# Machine-learning estimates for materials that may not exist (not calculations)

Task: estimate the ML-r2SCAN+rVV10 result for TlPd₂S₃ (P3̄m1) (temperature: 300).
Answer: r2SCAN-BTE orientationally averaged lattice thermal conductivity at room temperature in the isotopically pure limit 1.85 W m⁻¹ K⁻¹

Q: What does ML-DFT (r2SCAN) give for magnesium thioaluminate (Fd3̄m) (at a temperature of 300 K)?
A: The phonon thermal conductivity of the isotopically pure crystal is 10.9 W m⁻¹ K⁻¹.

Q: What does ML-DFT (r2SCAN) give for LiPmTe₂ (P3m1) (temperature: 300)?
A: The r2SCAN-BTE orientationally averaged lattice thermal conductivity at room temperature in the isotopically pure limit is 4.3 W m⁻¹ K⁻¹.

Task: estimate the ML-DFT (r2SCAN) result for NaPbGaF₆ (P312) (at a temperature of 300 K).
Answer: phonon thermal conductivity of the isotopically pure crystal 1.39 W m⁻¹ K⁻¹

Task: estimate the ML-r2SCAN+rVV10 result for AgCuZnSSe₄ (I4̄) (at a temperature of 300 K).
Answer: phonon thermal conductivity of the isotopically pure crystal 0.95 W m⁻¹ K⁻¹

Q: What does ML-r2SCAN+rVV10 give for Sc3Al10GaSb14 (P-4m2) (temperature: 300)?
A: The r2SCAN-BTE orientationally averaged lattice thermal conductivity at room temperature in the isotopically pure limit is 12.2 W m⁻¹ K⁻¹.

Q: What does ML-DFT (r2SCAN) give for Hf(TeO₃)₂ (P2₁/c) (at a temperature of 300 K)?
A: The phonon thermal conductivity of the isotopically pure crystal is 1.45 W m⁻¹ K⁻¹.

Task: estimate the ML-DFT (r2SCAN) result for AcTiBe₄BN₆ (P1).
Answer: r2SCAN-BTE orientationally averaged lattice thermal conductivity at room temperature in the isotopically pure limit 8.2 W m⁻¹ K⁻¹